Predictions of a model fitted to DFT for possibly hypothetical materials (not first-principles results)

LiRaSb [P63/mmc] by ML-HSE -> predicted Eg^dir (with SOC) 1.18 eV
NiCu2(AsO4)2 [P21/c] by ML-r2SCAN+U -> E(VB) − E(VB−1) in the spin channel of the valence-band maximum 0.003 eV